Predictions of a model fitted to DFT for known or invented materials (not first-principles results)

[ML-r²SCAN] Y₂CTe (P6₃/mmc, #194): E_coh with spin-orbit coupling = 5.59 eV per atom